This document contains no calculations or measurements, only machine-learned estimates of what each named method would give. Some random noise has been added.

As for Sr on the Zn sublattice and the O vacancy on neighbouring sites in ZnO (remark: all defects neutral), the defect-defect binding energy with ML-predicted HSE06 comes out at 0.2 eV.
The ML-predicted HSE06 result for the binding energy of the first-neighbour pair formed by an extra C atom on the monolayer and an adsorbed Li atom in monolayer MoS2 (remark: all defects neutral) is 2.30 eV.
Here the association energy (energy released on pairing, with all species neutral) for a vacant Se site in the first coordination shell of an extra O atom on the monolayer in monolayer WSe2 is given by ML-predicted HSE06 as 3.83 eV.
The pair binding strength (energy by which the neutral pair lies below its separate neutral constituents) that ML-predicted HSE06 assigns to a vacant O site and one As atom in place of a host Hf atom in adjacent positions in the hafnon, HfSiO4 lattice is about 2.88 eV.
The binding energy (cost of moving the two defects far apart, all species neutral) for a defect pair in bulk hexagonal BN with a single As atom replacing N next to one P atom in place of a host N atom, according to ML-predicted HSE06, is 0.75 eV.
